FeTaO₄ (iron(III) tantalate) (No. 88) | ML-r2SCAN0 | static dielectric constant: 37.1
melt-quenched amorphous Co₀.₆₉Fe₀.₁₄B₀.₁₁Zr₀.₀₆ | ML-DFT-r2SCAN (remark: a learned potential made the glass; the modulus is about 15% above a fully relaxed glass's) | Young's modulus: 156 GPa